# Output of a DFT surrogate (not simulated directly)

According to ML-r2SCAN, Y4PdAl3 [Pmm2] has a shear elastic modulus of 29.8 GPa. At the ML-r2SCAN level, a neutral Ni vacancy in Zr6Nb4Ni2BiB12 [P63/mmc] (Ni-rich) shows an E_form of 1.55 eV.